Estimates, from a fitted model

# ML-estimated Debye temperature Θ_D [kelvin]; ML-estimated thermal conductivity k [W/mK]; ML-estimated Young's modulus [GPa]
CaGe$_{2}$Te$_{5}$ (Pbam, orthorhombic) 170, 0.80, 33.1
In$_{2.98}$Ag$_{0.02}$Pd$_{2}$ 250, 60, 115
TaCsSe$_{3}$ (Cmc2$_{1}$, orthorhombic) 140, 0.57, 26.8
TaSe1.15Te0.85 170, 5.4, 61
Sm$_{2}$Ir$_{2}$S$_{7}$ 310, 3.79, 133
NaSn$_{2}$P$_{2}$ 250, 6.2, 58
ErTiGa$_{3}$ 340, 16.8, 145
LaNi2P1.6Ge0.4 400, 12.6, 175